Machine-learning estimates, not calculations

wurtzite beryllia (P6_3mc, #186), complex formed by a La-on-Be substitution and a Si-on-Be substitution (La_Be–Si_Be) by ML-estimated HSE06 (remark: shallow levels aren't counted) → E_CBM - E(1-/1+) 2.12 eV
m-zirconium dioxide, complex formed by a Ge-on-Zr substitution and an I-on-O substitution (Ge_Zr–I_O) by surrogate HSE06 (remark: shallow levels aren't counted) → E(1-/1+) - E_VBM 3.72 eV
2H-molybdenum disulphide (P6_3/mmc, #194), complex formed by a Ti-on-Mo substitution and a Ti-on-Mo substitution (Ti_Mo–Ti_Mo) by ML-predicted HSE06 → association energy (positive = bound) for Ti_Mo′ + Ti_Mo′ → (Ti_Mo–Ti_Mo)′′ -0.04 eV
2H-tungsten diselenide (P6_3/mmc, #194), complex formed by a Mg-on-W substitution and a N-on-Se substitution (Mg_W–N_Se) by ML-HSE06 (remark: shallow levels aren't counted) → E(2-/1-) - E_VBM 0.83 eV
zinc-blende GaAs (F-43m), B on Ga's site next to interstitial Cr by surrogate HSE06 → association energy (positive = bound) for Fermi level in the middle of the gap 0.17 eV
silicon, complex formed by a substitutional Bi dopant and a Fe interstitial (Bi_Si–Fe_i) by ML-predicted HSE06 → association energy (positive = bound) for Bi_Si^× + Fe_i^× → (Bi_Si–Fe_i)^× 0.09 eV
monoclinic gallium(III) oxide, complex formed by a Mo-on-Ga substitution and a Mo-on-Ga substitution (Mo_Ga–Mo_Ga) by surrogate HSE06 → association energy (positive = bound) for Fermi level at the conduction band minimum 0.19 eV
α-Al2O3 (R-3c), Li on Al's site next to Y on Al's site by ML-estimated HSE06 → association energy (positive = bound) for Li_Al′ + Y_Al^× → (Li_Al–Y_Al)′ 0.53 eV